Machine-learning estimates, not calculations

ML-HSE06 gives the H_i–P_Hf complex in monoclinic HfO2 a binding energy for neutral pair from neutral constituents (positive = bound) of 3.48 eV.
surrogate HSE06 gives the Zn_C–Mg_Si complex in 4H-SiC a binding energy for Mg_Si^0 + Zn_C^+ ⇌ (Mg_Si-Zn_C)^+ (positive = bound) of 2.31 eV.
estimated HSE06 gives W on Ga's site next to a vacancy of Ga in beta-Ga2O3 in C2/m a binding energy for W_Ga^2+ + Va_Ga^- ⇌ (W_Ga-Va_Ga)^+ (positive = bound) of 2.59 eV.
ML-HSE06 predicts that the Ta_B–C_B complex in c-BN has a binding energy for neutral pair from neutral constituents (positive = bound) of 1.82 eV.
ML-predicted HSE06 gives F on O's site next to Zn on Si's site in α-quartz SiO2 in P3221 a binding energy for F_O^+ + Zn_Si^- ⇌ (F_O-Zn_Si)^0 (positive = bound) of 2.76 eV.
ML-HSE06 predicts that the Li_i–Mg_C complex in diamond (C) has a binding energy for Mg_C^0 + Li_i^+ ⇌ (Mg_C-Li_i)^+ (positive = bound) of 2.72 eV.
surrogate HSE06 gives the Ge_Zn–Ga_Zn complex in wurtzite ZnO in P6_3mc, No. 186 a binding energy for Ga_Zn^+ + Ge_Zn^+ ⇌ (Ga_Zn-Ge_Zn)^2+ (positive = bound) of -0.53 eV.
ML-HSE06 gives the Ti_In–Ti_In complex in bixbyite In2O3 in Ia-3, No. 206 a binding energy for Ti_In^+ + Ti_In^+ ⇌ (Ti_In-Ti_In)^2+ (positive = bound) of -0.25 eV.
ML-predicted HSE06 predicts that Li on Ge's site next to interstitial N in rutile GeO2 in P42/mnm has a binding energy for Li_Ge^2- + N_i^+ ⇌ (Li_Ge-N_i)^- (positive = bound) of 3.21 eV.
estimated HSE06 predicts that the La_Zr–C_Zr complex in monoclinic ZrO2 in P2_1/c, No. 14 has a binding energy for C_Zr^+ + La_Zr^- ⇌ (C_Zr-La_Zr)^0 (positive = bound) of 1.33 eV.
ML-estimated HSE06 predicts that the Si_i–Co_i complex in c-Si has a binding energy for neutral pair from neutral constituents (positive = bound) of 1.56 eV.
estimated HSE06 predicts that the Na_Ti–F_O complex in anatase TiO2 in I4_1/amd, No. 141 has a binding energy for Fermi level at the host's own trapped hole's level (positive = bound) of 0.33 eV.
ML-estimated HSE06 predicts that P on N's site next to interstitial Mn in wurtzite GaN in P63mc has a binding energy for P_N^0 + Mn_i^+ ⇌ (P_N-Mn_i)^+ (positive = bound) of 0.38 eV.
surrogate HSE06 gives the Li_i–H_i complex in 2H-AlN a binding energy for H_i^- + Li_i^+ ⇌ (H_i-Li_i)^0 (positive = bound) of 0.98 eV.
ML-estimated HSE06 gives the Zn_Zr–W_Hf complex in ordered Hf0.5Zr0.5O2 in Pc, No. 7 (ordered alloy phase) a binding energy for Fermi energy at the conduction band edge (positive = bound) of -0.93 eV.
ML-predicted HSE06 gives the Co_i–Na_Ca complex in cubic CaF2 a binding energy for Na_Ca^- + Co_i^0 ⇌ (Na_Ca-Co_i)^- (positive = bound) of 0.24 eV.
ML-HSE06 predicts that Br on O's site next to Na on Mg's site in MgO in Fm-3m has a binding energy for Br_O^+ + Na_Mg^0 ⇌ (Br_O-Na_Mg)^+ (positive = bound) of 1.12 eV.
estimated HSE06 predicts that a pair made of Br replacing As and Zn replacing Ga in zinc-blende GaAs has a binding energy for Br_As^2+ + Zn_Ga^- ⇌ (Br_As-Zn_Ga)^+ (positive = bound) of 0.92 eV.
ML-estimated HSE06 predicts that the Hf_Al–Ca_La complex in rhombohedral perovskite AlLaO3 has a binding energy for Ca_La^0 + Hf_Al^+ ⇌ (Ca_La-Hf_Al)^+ (positive = bound) of 0.15 eV.